ML estimates for materials that may not exist

LaPd3Si2(001) surface in C2/m, monoclinic by ML-RPBE => adsorption energy of OH calculated with the RPBE functional -1.42 eV